Estimated by a model fitted to DFT

Within ML-predicted HSE06, a C(O)-Te(O) pair in o-HfO2 (Pca21) (remark: shallow levels aren't counted) is found to have an Ec − ε(2-/0) of 2.3 eV.
An interstitial Na atom neighboring an interstitial vanadium atom in Si-I was studied in ML-estimated HSE06, where its Eb for (Na(i)-vanadium(i))⁰ from Na(i)⁺ + vanadium(i)⁰ + e⁻ (positive if bound) equals 0.57 eV.
Within ML-predicted HSE06, a V(Si)-Cu(i) pair in 4H-CSi (remark: shallow levels aren't counted) is found to have an ε(3-/2-) − Ev of 2.92 eV.